Estimates from a network trained on simulations (not simulated directly):

orthorhombic Pu10CuPt15S28 in No. 47; ML-r2SCAN; modulus of rigidity (G): 37.6 GPa
hexagonal Ba2PdCuP2 in No. 187; ML-r2SCAN; modulus of rigidity (G): 37.0 GPa